Values estimated by a neural network for real and hypothetical materials (not calculations):

Crystal, Symmetry, Theory, Predicted band gap [eV]
Y2MnCoSiP, P21, ML-r²SCAN, 0.00
Sr2Na2ZrS5, C2/m, ML-TASK, 2.32
Mn3Pd6Ca, P4/mmm, ML-r²SCAN, 0.00
Hf3TaB4, Pm, ML-GGA-PBEsol, 0.00
K3YAs2O6, P-3m1, ML-r²SCAN, 4.01
Cu3CoSe4, P-43m, ML-r²SCAN, 0.00
ZnV2F12, P21, ML-r²SCAN+U+rVV10, 3.07
BaMg3O4, Pmn21, ML-r²SCAN, 3.61
Fe6In7GaO21, Pm, ML-r²SCAN+U, 2.14
ordered Mg0.5Zn0.5As, P212121, ML-LAK, 1.15
Nb10V14GaSn7Cu2, Cmmm, ML-r²SCAN, 0.00
EuMn2N2, P-3m1, ML-r²SCAN, 0.00
Y17CoZr6O36, P1, ML-r²SCAN, 0.74
Ge2NCl, C2/c, ML-r²SCAN+rVV10, 1.15
La6N3S4Cl, Pnma, ML-r²SCAN, 1.60
La6CoNi2Mo3O20, Pc, ML-r²SCAN+U, 1.20